# A fitted model's guesses for known or invented materials (not calculations)

We ran ML-r2SCAN+rVV10 on a cubic KMgF3 (100)/orthorhombic Bi2TeO6 (110) stack and found that its interfacial dipole shift is -0.6 eV. We ran ML-r2SCAN+rVV10 on a half-Heusler HoNiSb (110)/SiC (110) (F-43m) stack and found that its interfacial dipole shift is -1.4 eV. When a cubic RhSi (100)/cubic KBr (100) stack is calculated with ML-r2SCAN+rVV10, the interfacial dipole shift is 1.3 eV. When a cubic GaN (110)/hexagonal GaN (10-10) stack, coincidence cell 3 is calculated with ML-r2SCAN+rVV10, the interfacial dipole shift is -0.1 eV. We ran ML-r2SCAN+rVV10 on a cubic Ir (111)/cubic LaN (100) stack and found that its interfacial dipole shift is 3.1 eV. We ran ML-r2SCAN+rVV10 on a cubic Co2MnSi (111)/orthorhombic Rh2O3 (100) stack and found that its interfacial dipole shift is -0.6 eV. We ran ML-r2SCAN+rVV10 on a cubic ScAl3 (111)/rhombohedral NaYS2 (10-14) stack and found that its interfacial dipole shift is 1.1 eV. We ran ML-r2SCAN+rVV10 on an orthorhombic RuB2 (100)/hexagonal CaAgP (10-10) stack and found that its interfacial dipole shift is 1.8 eV. We ran ML-r2SCAN+rVV10 on an orthorhombic Sr2Nb2O7 (010)/tetragonal CuInS2 (110) stack and found that its interfacial dipole shift is -1.1 eV. When an orthorhombic La2TiO5 (001)/cubic MnO (100) stack is calculated with ML-r2SCAN+rVV10, the interfacial dipole shift is -0.9 eV. We ran ML-r2SCAN+rVV10 on a hexagonal WS2 (0001)/tetragonal AlInP2 (112) [zincblende (110)] stack and found that its interfacial dipole shift is 0.0 eV. We ran ML-r2SCAN+rVV10 on a half-Heusler YNiSb (110)/hexagonal YCuO2 (11-20) stack and found that its interfacial dipole shift is 1.1 eV. When a cubic MgAl2O4 (111)/trigonal GeO2 (10-11) stack is calculated with ML-r2SCAN+rVV10, the interfacial dipole shift is -3.0 eV. We ran ML-r2SCAN+rVV10 on a rock-salt LiI (100)/orthorhombic MoO3 (100) stack and found that its interfacial dipole shift is -0.7 eV. We ran ML-r2SCAN+rVV10 on a monoclinic ScNbO4 (110)/tetragonal InGaAs2 (100) [zincblende (110)] stack and found that its interfacial dipole shift is -0.5 eV. When a rock-salt KI (100)/orthorhombic Rb2S3 (010) stack is calculated with ML-r2SCAN+rVV10, the interfacial dipole shift is 0.7 eV.